{"formula": "a-Te-Se-As (31 at.% Se and 13 at.% As, balance Te)", "xc": "ML-r²SCAN+rVV10", "remark": "a learned potential made the glass", "gravimetric density [g/cm³]": 5.25}